# Estimates from a network trained on simulations

Compound, Space group, Theory, me* [mₑ]
Hg3GeI2, Cmce, ML-r2SCAN+rVV10, 0.249
orthorhombic LuMnO3, -, ML-r2SCAN+U, 1.52
Ba13Sn8Si6P22, I-42m, ML-r2SCAN+rVV10, 0.90
La2O3, C2/m, ML-r2SCAN, 1.35
CsMoReO7, Cmc2_1, ML-r2SCAN+U, 5.3
AgIn5Se8, Cc, ML-r2SCAN, 0.128
Li2CaGaBO5, C2, ML-r2SCAN, 0.54
CoFe2V3(AsO4)6, P1, ML-r2SCAN+U, 25.1
K2LaCdBr4Cl3, P1, ML-r2SCAN+rVV10, 6.4
Rb3CaCd2TcCl13, C2/m, ML-r2SCAN+rVV10, 14.1
Ba3UHf2O9, P-3m1, ML-r2SCAN+U, 1.52
Fr2Be3S4, Ibam, ML-r2SCAN, 0.47